Surrogate-model predictions

Task: estimate the estimated r²SCAN+rVV10 result for a tetragonal molybdenum disilicide (110)/hexagonal tungsten carbide (10-11) junction.
Answer: W_sep 4.54 J m-2

Q: What does estimated r²SCAN+rVV10 give for a C15 YRh2 (111)/trigonal Ni2In3 (10-10) junction?
A: The W_sep is 3.29 J m-2.

Q: What does estimated r²SCAN+rVV10 give for a fcc gold (110)/tetragonal silver gallium selenide (101) junction (remark: this method failed a lab check: work of separation)?
A: The W_sep is 1.17 J m-2.

Q: What does estimated r²SCAN+rVV10 give for a fcc copper (111)/rhombohedral Bi2Te2S (0001) junction (remark: this method failed a lab check: work of separation)?
A: The W_sep is 0.9 J m-2.

Q: What does estimated r²SCAN+rVV10 give for a hexagonal Ta2GaC (0001)/rhombohedral boron subarsenide (01-12) junction (remark: this method failed a lab check: work of separation)?
A: The W_sep is 4.51 J m-2.

Task: estimate the estimated r²SCAN+rVV10 result for a tetragonal barium triselenide (100)/trigonal BaMg2Bi2 (0001) junction.
Answer: W_sep 0.78 J m-2

Task: estimate the estimated r²SCAN+rVV10 result for P63/mmc Cr2AlC(0001) on Pm-3m HfIr3(111).
Answer: W_sep 6.3 J m-2

Q: What does estimated r²SCAN+rVV10 give for AgMg(110) on C(001) (diamond structure) (remark: this method failed its lab check)?
A: The W_sep is 1.96 J m-2.